Estimates, from a fitted model

For each compound: ML-estimated fundamental band gap [eV]; ML-estimated average atomic volume [Å³/atom]; ML-estimated energy of formation [eV/atom]
MgS$_{0.4}$Se$_{0.6}$ | 4.6 19.49 -1.62
Mg$_{0.83}$Ca$_{0.17}$O (Fm-3m) | 7.2 10.16 -3.12
AuSe$_{0.48}$S$_{0.52}$ | 0.9 21.7 -0.03
Rb2Hg3Te4 | 1.6 35.5 -0.57
PdW$_2$SeO$_7$ | 1.7 14.46 -1.64
Nb2ZnI6 | 1.0 32.1 -0.64
CsSb(SeO$_4$)$_2$ | 4.0 17.02 -1.27
K$_2$BaTi$_2$S$_6$ (Pna2$_1$) | 1.5 25.7 -1.70
Sr2GdGaTe5 (Cmc21) | 1.2 32.8 -1.42
yttrium sesquiselenide (Y$_2$Se$_3$) | 2.2 27.8 -2.14
NaSiAsSe$_4$ | 2.1 26.3 -0.59
Rb4SnI6 | 2.9 46.3 -1.35
Be$_{0.97}$Mn$_{0.03}$Al$_2$O$_4$ | 8.0 8.19 -3.43
Cs2Ba3(P2S7)2 | 3.6 27.9 -1.25
Zn$_{0.2}$Mg$_{2.8}$Sb$_2$ (P-3m1) | 0.8 26.2 -0.47
Cs2GaSbO5 (Cmc21) | 4.0 18.91 -1.97